Machine-learning estimates, not calculations

We ran ML-estimated r2SCAN+rVV10 on CsCl-type TmTl (110) grown on tetragonal Zr₃Ge (100) and found that its work of separation is 2.5 J m-2. When orthorhombic Nb₂B₃ (010) grown on cubic BaMoO₃ (100) is calculated with ML-estimated r2SCAN+rVV10, the work of separation is 3.1 J m-2. We ran ML-estimated r2SCAN+rVV10 on rhombohedral PtTe (0001) grown on hexagonal Hf (0001) and found that its work of separation is 2.3 J m-2. When P2/c InNbO4(110) on P41212 TeO2(110) is calculated with ML-estimated r2SCAN+rVV10, the work of separation is 1 J m-2.